Crystal  Symmetry  Method  Static dielectric constant
copper metasilicate (CuSiO3)  R3m  ML-r²SCAN+U and HSE06  4.71
BiIn2S4  P4/nnc  ML-HSEsol  15.1
La3Y2Ta3Nb2O20  C2/m  ML-r²SCANh  36.4
CdMg2S3  Cc  ML-r²SCAN  7.1
Y12ZrO20  I23  ML-r²SCANh  15.6
Ba5Mg4V6O24  I41/acd  ML-HSE  11.4
WCr2O6  P3m1  ML-r²SCAN and r²SCAN+rVV10  16.2
Cs2Al4SiP6  R3  ML-r²SCAN  10.7
Rb2PdCl4  P63/mmc  ML-r²SCAN and r²SCAN+rVV10  5.00
tin tungstate (SnWO4)  Pnma  ML-r²SCAN and r²SCAN+rVV10  20.0
SrLaCrVO6  Pc  ML-r²SCAN+U, with HSE06's ε∞  29.0
HfV2O5  Cc  ML-r²SCAN+U and HSE06  16.9
In2GeSe5  Cmce  ML-r²SCAN and r²SCAN+rVV10  11.5
AgIn3Sb2Se2  P-4m2  ML-r²SCAN and r²SCAN+rVV10  15.4
PbSi2O6  P-31m  ML-r²SCAN  13.9
LiLa(ZrN2)2  P2  ML-r²SCAN  68
C14H15BrO3  P21  ML-r²SCANh  3.69
NaLiPaBr6  P-31c  ML-r²SCAN+rVV10 and HSE06  7.2
Ba4B8RuRh3O24  P1  ML-HSE  12.1
Cs3FeGe2O7  C2/c  ML-r²SCAN  8.5
NH4H2PO4  P212121  ML-PBE0  5.20
ThSnI6  P-31c  ML-r²SCAN and r²SCAN+rVV10  16.3
Rb2CoF4  I4/mmm  ML-r²SCAN+U and HSE06  6.03
Ba2SrCa3Ge3  P21/c  ML-r²SCAN  29.7
MnAlNbO5  P-1  ML-r²SCAN+U and HSE06  22.7
ZnAlNS  R3m  ML-r²SCAN  8.8
AuIn5Te8  Imm2  ML-r²SCAN and r²SCAN+rVV10  15.1
Sr2ZrF8  I-42m  ML-r²SCAN  8.8
K3AgS2  R-3c  ML-r²SCAN  5.84
LaMg3AsP2  I-4m2  ML-r²SCAN and r²SCAN+rVV10  19.1
Ba2La4Ni5TeO16  Immm  ML-r²SCAN+U, with HSE06's ε∞  20.8
NaMgN  P63mc  ML-r²SCAN and r²SCAN+rVV10  10.8